Surrogate-model predictions

ML-r²SCAN+rVV10 gives TiAl(101) on Ca-ended CaTiO3(010) (orthorhombic perovskite structure) (remark: this method failed a lab check: a work of adhesion's change between two substrates) a work of separation of 1.11 J/m².
ML-r²SCAN+rVV10 gives I4/mmm WSi2(101) on Fm-3m Pt(111) a work of separation of 4.49 J/m².
ML-r²SCAN+rVV10 predicts that a film of P42/mnm CrO2(100) on Pm-3m RuAl(100) has a work of separation of 3.19 J/m².
ML-r²SCAN+rVV10 gives a film of Fm-3m TaN(100) on P4/nmm LaSF(001) (remark: this method failed a lab check: work of separation) a work of separation of 1.17 J/m².
ML-r²SCAN+rVV10 gives a film of R-3m B6P(10-11) on F-43m LuNiSb(110) a work of separation of 3.3 J/m².
ML-r²SCAN+rVV10 predicts that a film of Pm-3m Pd3Sn(100) on Fm-3m Pt(100) has a work of separation of 4.46 J/m².
ML-r²SCAN+rVV10 gives a film of Fd-3m LaNi2(110) on I4/mmm In(001) a work of separation of 2.3 J/m².
ML-r²SCAN+rVV10 gives a film of P63/mmc SrIn2P2(0001) on P42/mmc PtS(101) a work of separation of 1.87 J/m².
ML-r²SCAN+rVV10 predicts that a film of P6/mmm ScB2(10-11) on I41/amd Mo2N(001) has a work of separation of 3.46 J/m².
ML-r²SCAN+rVV10 predicts that a film of P63/m Nb3S4(10-10) on Fd-3m Si(110) (remark: this method failed a lab check: work of separation) has a work of separation of 1.93 J/m².
ML-r²SCAN+rVV10 gives a film of P-3m1 Ge2Sb2Te5(0001) on R-3 BiI3(01-12) a work of separation of 0.21 J/m².
ML-r²SCAN+rVV10 predicts that a film of Pm-3m HoRh(110) on Pm-3m KZnF3(110) (remark: this method failed a lab check: work of separation) has a work of separation of 1.7 J/m².